Estimates for ideal, clean interfaces

Q: What does surrogate r2SCAN+rVV10 give for L12 ThRh3(110) on top of tetragonal VNi3(001)?
A: The interface separation energy is 5.02 J m⁻².

Task: estimate the surrogate r2SCAN+rVV10 result for hexagonal Nb3Se4(10-10) on top of cubic BeS(110) (remark: this method failed a lab check: work of separation).
Answer: interface separation energy 1.14 J m⁻²

Q: What does surrogate r2SCAN+rVV10 give for Fe(110) deposited on LaOCl(001) (matlockite type) (remark: this method failed a lab check: a work of adhesion's change between two substrates)?
A: The work of interfacial separation per unit area is 0.69 J m⁻².

Task: estimate the surrogate r2SCAN+rVV10 result for monoclinic Pd5B2(100) on top of cubic RhSi(111).
Answer: interface separation energy 3.11 J m⁻²

Q: What does surrogate r2SCAN+rVV10 give for fcc Cu(110) on top of bcc Li(111)?
A: The interface separation energy is 2.3 J m⁻².

Q: What does surrogate r2SCAN+rVV10 give for hexagonal Co(10-10) on top of rutile IrO2(110)?
A: The interface separation energy is 2.63 J m⁻².

Task: estimate the surrogate r2SCAN+rVV10 result for C15 LuIr2(110) on top of A15 Nb3Te(110).
Answer: interface separation energy 6.77 J m⁻²

Task: estimate the surrogate r2SCAN+rVV10 result for monoclinic TiO(20-1) on top of tetragonal CaHI(001) (remark: this method failed a lab check: work of separation).
Answer: interface separation energy 0.49 J m⁻²

Q: What does surrogate r2SCAN+rVV10 give for tetragonal TaO2(100) on top of rhombohedral AlF3(0001) (remark: this method failed a lab check: work of separation)?
A: The interface separation energy is 1.76 J m⁻².

Q: What does surrogate r2SCAN+rVV10 give for orthorhombic Cu3Sn(100) on top of α-V3S(101)?
A: The interface separation energy is 2.59 J m⁻².

Task: estimate the surrogate r2SCAN+rVV10 result for fcc Au(100) on top of A15 Nb3Au(100).
Answer: interface separation energy 3.72 J m⁻²

Task: estimate the surrogate r2SCAN+rVV10 result for fluorite-type NiSi2(111) on top of α-V3S(100).
Answer: interface separation energy 2.96 J m⁻²

Q: What does surrogate r2SCAN+rVV10 give for fcc Rh(100) on top of rhombohedral CuGaO2(01-12) (remark: this method failed a lab check: work of separation)?
A: The interface separation energy is 1.94 J m⁻².

Task: estimate the surrogate r2SCAN+rVV10 result for rhombohedral ScAlCO(10-11) on top of cubic PtP2(100).
Answer: interface separation energy 1.94 J m⁻²

Task: estimate the surrogate r2SCAN+rVV10 result for hexagonal Hf(0001) on top of orthorhombic SrSnO3(001) (remark: this method failed a lab check: work of separation).
Answer: interface separation energy 4.61 J m⁻²

Q: What does surrogate r2SCAN+rVV10 give for Pm-3m HfRu(100) on R-3m BaGeF6(10-10) (remark: this method failed a lab check: work of separation)?
A: The interface separation energy is 2.6 J m⁻².